# Output of a DFT surrogate for materials that may not exist

| formula | symmetry | system | theory | result |
|---|---|---|---|---|
| Fe5Sn2Ge | Pbam | neutral missing Ge atom (VGe), Ge-rich | ML-r²SCAN | formation energy 1.24 eV |
| BiAsS4 | Cmc21 | - | ML-HSE06 | predicted electronic band gap 1.88 eV |